Learned estimates of DFT results for real and hypothetical materials:

[ML-r2SCAN shifted to the HSE06 gap] Sr3ZnAl4O10 in Pca21: optical birefringence (λ → ∞) = 0.0061
[ML-r2SCAN+U] CaSi₂O₄ in No. 227: predicted direct-gap volume deformation potential aV = -0.71 eV
[ML-r2SCAN with HSE06 band edges] BeSiAsP in No. 24, arsenic-on-silicon antisite defect, at the defect's most favorable μ limit (remark: further charges may be stable): defect formation energy at the valence band maximum (q = 0) = 1.31 eV
[ML-r2SCAN+U and HSE06] Dy₂Cu(SO₄)₂(TeO₃)₂ in No. 2: sub-gap reflectivity R = 0.084
[ML-r2SCAN meta-GGA] Mn6NiPt in P4/mmm: product of electrical resistivity ρ and carrier mean free path λ = 16.0 ×10⁻¹⁶ Ω m²
[ML-DD-r2SCANH with spin-orbit coupling] Mg₂As₂Se₅ in No. 164: minimum direct energy gap less the fundamental gap with the dielectric-dependent hybrid DD-r²SCANH = 0.029 eV
[ML-r2SCAN+U] BiCuO(AsO₄) in No. 2: formation energy E_f calculated with spin–orbit coupling (SOC) = -1.25 eV per atom
[ML-r2SCAN meta-GGA] Li2NiZn3Ga2S8 in P1: maximum TSM electromechanical coupling k² = 1.5 %
[ML-r2SCAN+rVV10 with HSE06 band edges] P63/mmc PtSn(10-10) on F-43m CdTe(110) (remark: this method failed a lab check): p-type barrier height = 0.82 eV
[ML-r2SCAN meta-GGA] Ti₉Mo₃Ge₄ in No. 99: energy of the lowest non-ferromagnetic order relative to the ferromagnetic state = -3 meV per magnetic atom
[ML-r2SCAN meta-GGA] ZnBC₄N₄ in No. 215: zero-point energy = 117 meV per atom
[ML-r2SCAN meta-GGA] YRh2As in Cmcm: absorptive part of the interband relative permittivity at 1 eV = 28.7